Surrogate-model predictions

4H-SiC in P63mc, arsenic on the carbon site neighboring interstitial nitrogen | estimated HSE (remark: shallow levels aren't counted) | transition level ε(2+/+) measured from the VBM: 0.8 eV
m-ZrO2, lanthanum on the zirconium site neighboring phosphorus on the oxygen site | estimated HSE (remark: shallow levels aren't counted) | transition level ε(0/2-) measured from the VBM: 2.91 eV
HfO2 in Pca21, interstitial gold (Au_i) diffusion, polar orthorhombic, doubly positive | ML-HSE | migration barrier: 1.9 eV
AlN, phosphorus on the aluminum site neighboring tin on the aluminum site | ML-predicted HSE (remark: shallow levels aren't counted) | transition level ε(-/3-) measured from the VBM: 5.28 eV
Al2O3 in C2/m, Na migration by the vacancy mechanism, θ-phase, on Al's site, paired with a vacancy of Al, charge -5 | surrogate r²SCAN | migration barrier: 2.69 eV
Si, chlorine on a lattice site neighboring interstitial hydrogen | ML-HSE (remark: shallow levels aren't counted) | transition level ε(2+/+) measured from the VBM: 0.62 eV